Calculated results with some random noise added

HfO2 (Pca21), complex of Mg at a Hf site and N replacing an O atom by approximate HSE06 (remark: the host may rearrange around Mg_Hf–N_O(0); Mg_Hf–N_O(-1) has rearranged away from the named sites; the host may rearrange around Mg_Hf–N_O(-1)) -> (0/-1) level measured from the valence band maximum 2.62 eV